About these data: all values are estimated by a machine-learned model of the named method and are neither calculated nor measured. Some random noise has been added.

The surrogate r2SCAN+rVV10 value of the relaxed work of separation for FeSi-type CoSi(110) covered first with H at a dose of 3.7e14 cm^-2 and then with CuZn(110) (remark: this method has passed no lab check, and failed one on pairs that react) is 2.3 J/m2.
For silicon containing the C interstitial attached to a dopant-vacancy complex of composition B2V, the attachment energy (one extra neutral interstitial joining a neutral cluster, positive if bound) at the surrogate HSE06 level of theory is about 4.6 eV.
The short answer is that the surrogate r2SCAN interface segregation energy (referenced to the dopant inside the semiconductor, negative if the best interface site attracts it) for substitutional Se at the Hf3Si2/Si(001) interface (remark: an idealized interface) is -2.47 eV.
For the nearest-neighbour pair of Re on a host lattice site and an extra Cl atom between lattice sites in silicon, surrogate HSE06 gives the neutral-state binding energy as 1.5 eV.
Surrogate HSE06 | a defect pair in SiGe, ordered as zinc blende (the real alloy is random) with the Nb interstitial next to the Ge vacancy | neutral-pair binding energy (positive when the pair is more stable than its separate neutral parts) | 2.56 eV
Surrogate HSE06 puts the binding energy for the nearest-neighbour configuration of Zr at an interstitial site and an extra Al atom between lattice sites in GaP (F-43m) (remark: all defects neutral) at 0.64 eV.
As for rock salt-type MgO(001) covered first with 0.33 ML of H and then with Mg(0001) (remark: not checked against measurements), the work of separation (relaxed separated slabs minus the joined interface, per unit area, with the impurity on its preferred side) with surrogate r2SCAN comes out at about 0.49 J/m2.
Next is the InSn2V complex in Ge (Fd-3m), where surrogate HSE06 puts the total binding energy (energy released on assembling the neutral cluster from isolated neutral defects) at about 2.2 eV.
Our surrogate HSE06 estimate of the pair binding strength (energy by which the neutral pair lies below its separate neutral constituents) for the first-neighbour pair formed by a single Nb atom replacing Ge and Na occupying one Ge site in germanium is 2.5 eV.
When the Mg_Si substitutional defect in the interfacial region of HfSn (relaxed from COD 2310242)/SiGe(110) (remark: an idealized interface) is treated with surrogate r2SCAN, the minimum segregation energy (interface minus semiconductor interior, at the most favourable site) is about -1.9 eV.
The relaxed film-substrate work of separation that surrogate r2SCAN assigns to the Rh(001)-on-La2O3(0001) (A-type sesquioxide structure) interface carrying an amount of H equivalent to 0.60 ML (remark: not checked against measurements) is 0.5 J/m2.
Within the surrogate r2SCAN approximation, the segregation energy (final minus initial energy as the dopant leaves the semiconductor interior for the best interface site) for P on a host lattice site at the boundary between Si(111) and a film of LaH2 (remark: an idealized interface) takes the value -1.0 eV.
